# Approximate values from a learned model for materials that may not exist (not simulated directly)

Q: What does ML-r2SCAN meta-GGA give for intermetallic Co5Ni7 (space group Cmmm)?
A: The log-log slope of magnetic moment versus volume is 0.5.

Task: estimate the ML-r2SCAN+rVV10 shifted to the HSE06 gap result for the cesium thallium tin sulfide CsTl3Sn4S6 (space group R3).
Answer: threshold energy for direct absorption of 1 per micrometer 1.8 eV

Q: What does ML-r2SCAN+U shifted to the HSE06 gap give for the chromium manganese tungsten oxide CrMnW2O8 (space group P1)?
A: The Δn (long-wavelength limit) is 0.21.

Task: estimate the ML-r2SCAN meta-GGA result for Nb6NSi (space group Pm-3).
Answer: localized surface plasmon resonance quality factor −ε1/ε2 at 633 nm 0.1

Task: estimate the ML-r2SCAN+U result for C15H14N2O3(001) surface (space group C2/c).
Answer: position of filled surface states above the valence band edge 0.16 eV

Task: estimate the ML-r2SCAN meta-GGA result for Pr12Mg3MnBi3As (space group Cmcm).
Answer: atomization energy per atom with SOC 3.8 eV per atom

Q: What does ML-r2SCAN+U and HSE06 give for Sn2BGaO6 (space group R3)?
A: The hydrostatic charge coefficient dh (absolute value) is 8.4 pC/N.

Q: What does ML-r2SCAN meta-GGA give for CaBiO(PO4) (space group P-1) (at 300 K)?
A: The volumetric heat capacity at constant volume is 2.1 MJ/(m³ K).

Q: What does ML-r2SCAN meta-GGA give for the hafnium carbide HfC (space group P-6m2)?
A: The λ × ρ0 is 28 ×10⁻¹⁶ Ω m².

Q: What does ML-r2SCAN meta-GGA give for intermetallic Nb3AgSn (space group P21/m)?
A: The average interband ε₂ between 800 and 2500 nm is 45.

Q: What does ML-r2SCAN meta-GGA give for CaBiS(PS4) (space group P-1)?
A: The largest ωLO among the polar modes is 605 cm-1.

Q: What does ML-r2SCAN meta-GGA give for IrP3O9 (space group P-1)?
A: The F_vib(1000 K) is -126 meV atom⁻¹.